Estimates, from a fitted model

Columns: ML-estimated band gap E_g [eV]; ML-estimated volume per atom [Å³]; ML-estimated maximum zone-centre phonon frequency [cm⁻¹]
BaNaH2.4P0.6Pd, 2.0, 17.49, 1200
MgTe4Tl2, 0.60, 33.1, 240
MgZnTe2, 2.7, 30.5, 270
Al0.04Ga0.96N, 3.4, 11.47, 710
MgMo2O8Sc2, 1.4, 11.33, 780
AgNdTe2, 1.2, 29.6, 150
Y2Se3, 2.2, 27.8, 220
Li0.201Zn1.03Cu1.809Sn0.98Se4, 1.0, 23.0, 310
EuO6SrTi2, 2.0, 12.01, 710
Sm0.1Bi0.9VO4, 2.6, 13.88, 920
Mo3S8V (P-6m2, No. 187), 1.2, 17.35, 470
I6PbRb4, 3.2, 46.3, 110
Ag3Cl14Cs5Tl2, 2.1, 29.8, 280
Ag3SbSe3, 1.6, 24.0, 220
Ba0.05Cs6Mn0.95S4, 2.5, 37.3, 280
CaZrO0.76S2.24, 2.5, 19.31, 550
NiBiO1.85S0.15I, 1.7, 19.50, 610
ZnO0.98S0.02P0.08, 3.2, 12.40, 680
Ag2GePbS4, 1.8, 22.6, 400
Cs2MgS8Si3, 4.1, 26.9, 640
Cl3Cu2Rb, 4.1, 24.9, 260
Eu0.08Ca0.92MnO3, 1.3, 10.52, 730
Sr2CaTe2.2Se0.8, 3.4, 33.3, 190
Sr2Si0.96Ge0.04O4, 6.4, 13.94, 970
Ba8Mo3Re2S24, 1.4, 25.7, 510
BaGeK2S4, 3.8, 27.4, 420
Ca3In2O6, 3.8, 13.96, 650
CrAsSe3, 0.78, 22.0, 310
Li2SnTeS0.6O5.4, 3.7, 13.70, 970
CrCsHgSe3, 1.3, 29.3, 300
CaZrO1.57S1.43 (Pnma, No. 62), 3.0, 16.75, 620
Mo0.58P0.42S2, 2.0, 20.2, 610